Estimated by a model fitted to DFT

surrogate DFT-HSE06 predicts that a C–Nb defect pair (C_{i}–Nb_{Hf}) in monoclinic HfO2 (space group No. 14) has a binding energy (positive if they attract) (Fermi level at mid-gap) of 0.3 eV. estimated DFT-HSE06 gives a H–La defect pair (H_{i}–La_{Be}) in bromellite (BeO) a binding energy (positive if they attract) (Fermi level at the valence band's top) of -0.58 eV. ML-predicted DFT-HSE06 gives the complex formed by interstitial vanadium and In on a lattice site in diamond cubic Si (space group No. 227) a binding energy (positive if they attract) (In_Si(-1) + vanadium_i(+2) → In_Si–vanadium_i(+1)) of 1.12 eV. estimated DFT-HSE06 predicts that Ca on Ga's site next to Mo on Ga's site in beta-Ga2O3 (space group C2/m) has a binding energy (positive if they attract) (between neutral defects) of 2.9 eV.